Machine-learning estimates, not calculations

Calculations on Nb hopping between interstitial positions in 4H-CSi (q=-1) with surrogate r²SCAN yield a migration barrier of 2.44 eV.
Calculations on a nearest-neighbor Li_{i}–Li_{i} pair in monoclinic HfO2 [P21/c] with ML-predicted HSE yield an association energy (positive if bound) for Li_{i}⁻ + Li_{i}⁺ → (Li_{i}–Li_{i})⁰ of 0.75 eV.